We used a machine-learned model to estimate what the named method would give for every value below; these are not calculations or measurements. Some random noise has been added.

For β-gallia-type Ga2O3(100) covered first with F impurities at 7.1e14 cm⁻² and then with Rh(001) (remark: this method failed a lab check: a work of adhesion's change between two substrates), ML-estimated r2SCAN+rVV10 gives the relaxed separation work as 0.52 J/m2.
For the interfacial work of separation of WSi-ended W5Si3(110) (W5Si3 structure) coated with NiAl(110), with S impurities at 5.2e14 cm⁻² at the boundary (remark: not checked against measurements), ML-estimated r2SCAN yields 0.8 J/m².
Our ML-estimated r2SCAN estimate of the interfacial work of separation (both surfaces relaxed, impurity retained by the one that binds it more strongly) for a film of Mo(110) on V-ended A15-type V3Si(001) with C at a dose of 5.7e14 cm^-2 at the interface (remark: not checked against measurements) is 3.81 J/m2.
For the work of adhesion (energy per area to part the interface into relaxed surfaces, leaving the impurity where the energy is lower) of TiN(001) on polar orthorhombic hafnia-type ZrO2(100) with 7.0 B atoms per square nanometre where the two meet (remark: not checked against measurements), ML-estimated r2SCAN yields 1.5 J/m2.
Q: What is the ML-estimated r2SCAN+rVV10 work of separation (relaxed separated slabs minus the joined interface, per unit area, with the impurity on its preferred side) for TiAl(101)/Al-ended 211 MAX-type V2AlC(0001) with H impurities at 5.0e14 cm⁻² between film and substrate (remark: this method has passed no lab check, and failed one on pairs that react)? A: about 2.1 J/m2.
